Machine-learning estimates for known or invented materials (not simulated directly):

ML-r²SCAN+rVV10 run on C12H12N2S2 (P2_1) finished: bulk modulus of elasticity = 9 GPa
ML-r²SCAN run on intermetallic Sn4AuIn3 (Pmm2) finished: single-crystal elastic constant C66 = 16 GPa
ML-HSE06 run on zirconium tin lead oxide Zr2SnPbO7 (R3) finished: normal-incidence reflectivity from ε∞ = 0.13
ML-r²SCAN + spin-orbit coupling run on C10H10F2N2O8 (P2_1/c) finished: spin-splitting coefficient αVB = 0.000 eV Å
ML-r²SCAN, against HSE06's band edges run on cadmium tantalum oxide Cd4Ta2O9 (P-3c1), H interstitial finished: deepest defect energy level (above the VBM or below the CBM, whichever is closer) = 0.39 eV
ML-r²SCAN+rVV10 run on iron tin antimonide FeSn6Sb2 (P-62m) finished: reflectance dip wavelength = 508 nm
ML-HSE06 run on Ba2NO3U (Immm) finished: optical refractive index = 2.1
ML-DD-RSH-CAM run on calcium copper sulfide CaCu2S2 (P-3m1), H interstitial (remark: further charges may be stable) finished: transition level ε(0/-1) measured down from the CBM = 1.5 eV
ML-r²SCAN run on intermetallic Co2Ni7 (C2/m) finished: −ε1/ε2 at 633 nm = 0.6
ML-r²SCAN run on cerium platinum boride CePt3B (P4mm) finished: D_calc = 15 g/cm3
ML-r²SCAN+rVV10 run on Cu3Au(111) on Sc2Si2O7(110) (thortveitite structure) finished: film–substrate separation = 2.2 Å
ML-r²SCAN run on intermetallic Ag2Ni3Ru (P6_3/mmc) finished: current spin polarization = 25 %
ML-r²SCAN run on francium sodium lead fluoride FrNaPbF6 (P312) finished: estimated minimum direct band gap with spin-orbit coupling = 4.3 eV
ML-r²SCAN run on intermetallic Sc3AuZn2 (P4/mmm) finished: product of resistivity and mean free path = 13 ×10⁻¹⁶ Ω m²
ML-r²SCAN + spin-orbit coupling run on cesium silver iodide CsAg3I4 (C2/m) finished: band gap Eg including spin-orbit coupling (r2SCAN) = 2.2 eV
ML-r²SCAN run on ClHf6Ta2Te (Pmma) finished: interband contribution to ε2 at 2 eV = 19